# Properties predicted by machine learning for real and hypothetical materials

1. GaN channel with an amorphous Hf0.9Mg0.1O1.16N0.5 dielectric: ML-r2SCAN with hybrid band edges (remark: a learned potential made the glass; this method failed a lab check) CBO (Hf0.9Mg0.1O1.16N0.5 − GaN) 1.1 eV
2. amorphous Mg57Hf34Ba9 oxide: ML-r2SCAN+rVV10 (remark: a learned potential made the glass) mass density 6.0 g/cc